Estimated by a model fitted to DFT

With ML-predicted DFT-HSE06, we obtain for an oxygen-on-hafnium antisite defect paired with substitutional bromine on the oxygen site (O_Hf–Br_O) in monoclinic hafnium oxide an E_bind (Br_O (q = +1) + O_Hf (q = -2) → (Br_O–O_Hf) (q = -1), positive = bound) of 2.64 eV.